Within ML-DFT-r2SCAN, amorphous Ti61Ta30P9 (remark: a learned potential made the glass; the modulus is about 15% above a fully relaxed glass's) is found to have an E-modulus of 116 GPa.
Within ML-r²SCAN+rVV10, amorphous 75SiO$_{2}$–15Al$_{2}$O$_{3}$–5.6B$_{2}$O$_{3}$–4.4P$_{2}$O$_{5}$ (mol%) (remark: a learned potential made the glass) is found to have an E-modulus of 67 GPa.
Within ML-r²SCAN+rVV10, amorphous 45.1Al$_{2}$O$_{3}$–49.6SiO$_{2}$–5.3B$_{2}$O$_{3}$ (mol%) (remark: a learned potential made the glass) is found to have an E-modulus of 104 GPa.
Within ML-DFT-r2SCAN, amorphous Fe$_{83}$B$_{11}$Cu$_{6}$ (remark: a learned potential made the glass; the modulus is about 15% above a fully relaxed glass's) is found to have an E-modulus of 151 GPa.
Within ML-r²SCAN+rVV10, amorphous 60La$_{2}$O$_{3}$–28.8TiO$_{2}$–11.2SiO$_{2}$ (mol%) (remark: a learned potential made the glass) is found to have an E-modulus of 84 GPa.
Within ML-r²SCAN+rVV10, amorphous 18.5Y$_{2}$O$_{3}$–18.5Sc$_{2}$O$_{3}$–32.9ZrO$_{2}$–30.1HfO$_{2}$ (mol%) (remark: a learned potential made the glass) is found to have an E-modulus of 134 GPa.
Within ML-r²SCAN+rVV10, amorphous Ta$_{32}$Ge$_{12}$Se$_{37}$Te$_{19}$ (remark: a learned potential made the glass) is found to have an E-modulus of 45.0 GPa.
amorphous 48.6ZrO$_{2}$–24.3Ta$_{2}$O$_{5}$–14.6Sc$_{2}$O$_{3}$–12.5MgO (mol%) was studied in ML-r²SCAN+rVV10 (remark: a learned potential made the glass), where its E-modulus equals 121 GPa.
amorphous Fe$_{45}$B$_{48}$P$_{7}$ was studied in ML-DFT-r2SCAN (remark: a learned potential made the glass; the modulus is about 15% above a fully relaxed glass's), where its E-modulus equals 223 GPa.
Within ML-r²SCAN+rVV10, amorphous Si40Al23Ca19B18 oxynitride with 29% N (remark: a learned potential made the glass) is found to have an E-modulus of 100 GPa.
Within ML-r²SCAN+rVV10, amorphous 57.1ZrO$_{2}$–22MgO–9.9Ta$_{2}$O$_{5}$–11SiO$_{2}$ (mol%) (remark: a learned potential made the glass) is found to have an E-modulus of 121 GPa.
Within ML-r²SCAN+rVV10, amorphous Zr62La30Nb8 oxide (remark: a learned potential made the glass) is found to have an E-modulus of 112 GPa.